# Learned estimates of DFT results for materials that may not exist (not simulated directly)

Ba$_2$GeSiN$_4$ (space group Cmc2$_1$), at 300 K / ML-r²SCAN / lattice thermal conductivity along the c axis 4.5 W/m-K
TmGa7S12 (space group P1) / ML-r2SCAN + SOC / spin-splitting coefficient α$_{VB}$ 0.0922 eV Å
Sc6BiCu3As2 (space group C2/m) / ML-r²SCAN / resistivity–mean free path product (ρλ) 24.8 ×10⁻¹⁶ Ω m²
YTlSeICl$_2$ (space group Cmcm) / ML-r2SCAN+rVV10 shifted to the HSE06 gap / refractive index n (λ → ∞) 2.22
La4CuSn3 (space group P-42m) / ML-r²SCAN / magnetization 0.037 T
ScNi$_5$ (space group Cmmm) / ML-r²SCAN / C$_{66}$ 102.5 GPa
K$_{24}$Te$_{11}$O$_{45}$ (space group P1) / ML-r²SCAN / volume per atom 18.2 Å³ per atom
Y$_6$NiBiSb$_3$ (space group I-42m) / ML-r2SCAN+rVV10 / C$_{44}$ 31.2 GPa
VAgPt$_2$ (space group I4/mmm) / ML-r²SCAN / ⟨ε$_2$^inter⟩ (800–2500 nm) 46.2
AgRh$_6$Se$_3$O$_9$F$_9$ (space group P2$_1$/c) / ML-r²SCAN / lattice vibrational free energy at 1000 K -245 meV per atom
Sr$_2$SnGaN (space group P2$_1$/m) / ML-r2SCAN+rVV10 / R at λ = 650 nm 38.3 %
MgPt$_2$AlSi$_2$ (space group P-3m1) / ML-r²SCAN / volume per atom 15.7 Å³ per atom
NaAl$_7$Cd$_7$Cu$_{16}$S$_{30}$ (space group P4mm) / ML-r²SCAN / resistivity–mean free path product (ρλ) 44.2 ×10⁻¹⁶ Ω m²
HfZrAuZn (space group Amm2) / ML-r²SCAN / bandwidth of hyperbolic dispersion 0.000 eV
HfCr$_2$Ru (space group F-43m) / ML-r²SCAN / transport spin polarisation 7 %
CrMnRu$_2$ (space group P4/mmm) / ML-r²SCAN / wavelength of the reflectance dip 480 nm